Learned estimates of DFT results for possibly hypothetical materials (not calculations).

We ran ML-r²SCAN+rVV10 on BaSr2Te3S9 (space group P2/c, no. 13) and found that its longitudinal sound velocity is 3.55 km/s. We ran ML-r²SCAN+U shifted to the HSE06 gap on MoCu2F8 (space group C2/m, no. 12) and found that its long-wavelength limit of the optical refractive index n∞ is 1.98.